Machine-learning estimates, not calculations

- Cmce Ga(001) on F-43m GaP(110): estimated r2SCAN+rVV10 (remark: this method failed a lab check: work of separation) ideal work of separation 0.96 J m⁻²
- MoP(0001) covered by ScNi₂(111): estimated r2SCAN+rVV10 ideal work of separation 4.59 J m⁻²
- CuPN₂(110) covered by Sc₂Si₂O₇(010): estimated r2SCAN+rVV10 ideal work of separation 1.11 J m⁻²
- Pm-3m CoGa(111) on P63/mmc Co(0001): estimated r2SCAN+rVV10 ideal work of separation 3.96 J m⁻²
- LaSn₃(111) covered by NdZn(111): estimated r2SCAN+rVV10 ideal work of separation 1.89 J m⁻²
- Ta(110) covered by LaMg₂(111): estimated r2SCAN+rVV10 ideal work of separation 2.71 J m⁻²
- Nb₃Pt(111) covered by Cu(100): estimated r2SCAN+rVV10 ideal work of separation 3.53 J m⁻²
- Te₂O₅(001) covered by W₅Si₃(101): estimated r2SCAN+rVV10 (remark: this method failed a lab check: work of separation) ideal work of separation 2.2 J m⁻²